Properties predicted by machine learning for known or invented materials (not first-principles results):

Formula  Symmetry  Method  Estimated band gap [eV]
HgN2O6  Ccce  ML-r2SCAN  2.5
Bi2CdZr5Sb  P63/mcm  ML-r2SCAN  0.0
In3MnRh4  R-3m  ML-r2SCAN  0.0
Hg2KI5  P21/m  ML-r2SCAN+rVV10  1.8